Task: estimate the ML-r2SCAN+rVV10 result for Cs2HfTe3 (P21/c).
Answer: me* 0.78 m_e

Q: What does ML-r2SCAN with HSE06's shift give for amorphous Si76Cu15Ge9 oxide (remark: a learned potential made the glass; this method failed a lab check)?
A: The predicted optical band gap Eg from the Tauc plot is 5.18 eV.

Q: What does ML-r²SCAN give for the interface between Cu₂As and β-Ga₂O₃(2̄01)?
A: The interfacial energy σ is 1.15 J/m².

Task: estimate the ML-r²SCAN result for Al₂₀Nb₅Sc₂Zn₃ (Cmmm, orthorhombic).
Answer: modulus of rigidity 93 GPa

Task: estimate the ML model of a dielectric-dependent hybrid + SOC result for the YScO₃/NaSbO₃ interface grown on KTaO₃(001) (remark: this method failed a lab check).
Answer: CBM of NaSbO₃ relative to YScO₃ -4.04 eV

Task: estimate the ML-HSE result for AlBa₃S₆Sm (R3̄c, rhombohedral).
Answer: optical permittivity ε_opt 5.12

Task: estimate the ML model of the study of a defect (r2SCAN, against HSE06's band edges) result for a Tb_Zn center in zinc orthosilicate-IV (remark: further charges may be stable).
Answer: ΔEf of the defect at midgap under optimal growth conditions for its formation 0.23 eV

Q: What does ML-r²SCAN give for Al₄Au₃CuS₈ (P6₃mc, hexagonal) (remark: without LO-TO splitting)?
A: The highest optical phonon frequency at Γ is 484 cm^-1.

Task: estimate the ML-r²SCAN result for amorphous N78B12Zr10 (remark: a learned potential made the glass; the modulus is about 15% above a fully relaxed glass's).
Answer: modulus of elasticity 66 GPa

Q: What does ML-r2SCAN and r2SCAN+rVV10 give for Ag₂BaGeS₂Se₂ (C2, monoclinic)?
A: The εs is 11.8.

Q: What does ML-r²SCAN give for Co₃Ga₄Mg₃Y₂ (P4̄m2, tetragonal)?
A: The modulus of rigidity is 40.8 GPa.

Task: estimate the ML-r2SCAN+rVV10 with HSE06 band edges result for F-43m TiNiSn(100) on F-43m SiGe(110).
Answer: VBM of TiNiSn relative to SiGe -0.41 eV